Machine-learning estimates, not calculations

We ran ML-estimated r²SCAN+rVV10 on RbDyS₂(112̄0) on BaSnF₆(011̄2) and found that its separation work is 0.78 J/m².